Machine-learning estimates for materials that may not exist:

With ML-r²SCAN+rVV10, we obtain for a-Hf0.71Ti0.2Si0.05Zr0.04O2 (remark: a learned potential made the glass) a ρ of 7.96 g/cm3.

Calculations on Ca1 Ga1 La1 O6 Ti1 (Pc, monoclinic) with ML-r2SCAN yield a G-modulus of 93 GPa.

Calculations on a-Nb0.81Li0.15Ca0.04O2.14 with ML-r²SCAN with HSE06's shift (remark: a learned potential made the glass; this method failed a lab check) yield a predicted Tauc bandgap Eg of 4.22 eV.

Calculations on Cs6 Rb2 S16 U3 (P1, triclinic) with ML-r²SCAN+rVV10 yield an effective mass of a hole (m*h) of 10.0 m_e.